Predictions of a model fitted to DFT for materials that may not exist

Lu$_2$RuAl (Amm2, orthorhombic) / ML-DFT (r2SCAN) / K$_0$ 88 GPa